Predictions of a model fitted to DFT for real and hypothetical materials (not calculations).

MnF2(100) on a ZnGa2O4(110) substrate, fit 2 by ML-r2SCAN+rVV10 with HSE06 band edges => valence-band edge of MnF2 above that of ZnGa2O4 0.81 eV